Estimates for ideal, clean interfaces

formula; theory; remark; work of separation [J/m²]
hexagonal ZrTe(101̄0)/orthorhombic ZnSb(010) interface; surrogate r2SCAN+rVV10; this method failed a lab check: work of separation; 0.3
cubic SiC₂N₄(100)/tetragonal Ca₄Sb₂O(001) interface; surrogate r2SCAN+rVV10; -; 0.7
Pnma Ni3B(010) on I41/amd WB(001); surrogate r2SCAN+rVV10; -; 5.5
hexagonal Nb₃Se₄(101̄0)/cubic Ca₃BiN(110) interface; surrogate r2SCAN+rVV10; this method failed a lab check: work of separation; 1
cubic MgO(100)/tetragonal Rb₂CaH₄(001) interface; surrogate r2SCAN+rVV10; -; 0.3
hexagonal Hf(0001)/orthorhombic KCuO₂(110) interface; surrogate r2SCAN+rVV10; this method failed a lab check: work of separation; 6
cubic CuAu₃(111)/hexagonal YB₂(101̄1) interface; surrogate r2SCAN+rVV10; -; 2.5
cubic NdPdBi(100)/monoclinic MgWO₄(010) interface; surrogate r2SCAN+rVV10; -; 1
Fm-3m CoSi2(110) on P63/mmc Ti(0001); surrogate r2SCAN+rVV10; -; 5
orthorhombic Y₃Ge₅(011)/monoclinic Al₂O₃(100) interface; surrogate r2SCAN+rVV10; this method failed a lab check: work of separation; 0.7
cubic ZnS(100)/tetragonal Ga₂AsP(100) [zincblende (110)] interface; surrogate r2SCAN+rVV10; -; 0.7
cubic Pt(111)/orthorhombic BaTiO₃(100) interface; surrogate r2SCAN+rVV10; this method failed a lab check: work of separation; 1.5
trigonal Co₂AlSi₂(011̄1)/cubic VFeSb(100) interface; surrogate r2SCAN+rVV10; this method failed a lab check: work of separation; 3
monoclinic Ir₄Si₅(001)/cubic Co₂FeAl(111) interface; surrogate r2SCAN+rVV10; -; 4.6
P213 PtAl(110) on P213 RuSi(100); surrogate r2SCAN+rVV10; this method failed a lab check: work of separation; 3.4
orthorhombic ZrGe(001)/tetragonal TeO₂(110) interface; surrogate r2SCAN+rVV10; this method failed a lab check: work of separation; 1.9
P4/nmm ZrSiS(001) on Pnma Ni2Si(101); surrogate r2SCAN+rVV10; -; 1.4
cubic Ag(111)/hexagonal Zr(101̄1) interface; surrogate r2SCAN+rVV10; -; 2.7
hexagonal ZrB₂(101̄1)/cubic Ir(110) interface; surrogate r2SCAN+rVV10; -; 5
monoclinic Pd₅B₂(100)/orthorhombic Pd₇Se₄(100) interface; surrogate r2SCAN+rVV10; -; 2.8
R-3c Fe2O3(01-12) on Pnma Ca2SiO4(010); surrogate r2SCAN+rVV10; -; 1.5
rhombohedral LiPb(101̄1)/orthorhombic NiSi(011) interface; surrogate r2SCAN+rVV10; -; 1.8
cubic NbRh₃(110)/tetragonal MgGeP₂(100) interface; surrogate r2SCAN+rVV10; this method failed a lab check: work of separation; 3.4
hexagonal PtSn(101̄0)/cubic BaO(100) interface; surrogate r2SCAN+rVV10; this method failed a lab check: work of separation; 0.8
monoclinic V₂Se₉(110)/monoclinic Bi₂In₄S₉(001) interface; surrogate r2SCAN+rVV10; -; 0.5
tetragonal SrCu₂O₂(100)/orthorhombic Si₂N₂O(110) interface; surrogate r2SCAN+rVV10; -; 2.5
Pm-3m NbIr3(111) on P6/mmm TiB2(0001); surrogate r2SCAN+rVV10; -; 6.3
cubic Ti₃AlC(111)/orthorhombic CaNb₂O₄(010) interface; surrogate r2SCAN+rVV10; this method failed a lab check: work of separation; 1.6
tetragonal MnPt(101)/cubic ScPt₃(100) interface; surrogate r2SCAN+rVV10; -; 3.9
CrB-type VB(101)/Zr(0001) interface; surrogate r2SCAN+rVV10; this method has passed no lab check, and failed one on pairs that react; 4.2
hexagonal Tb(0001)/cubic Rb₂O(110) interface; surrogate r2SCAN+rVV10; this method failed a lab check: work of separation; 1.2
cubic Al(110)/orthorhombic AgCuS(001) interface; surrogate r2SCAN+rVV10; this method failed a lab check: work of separation; 1.9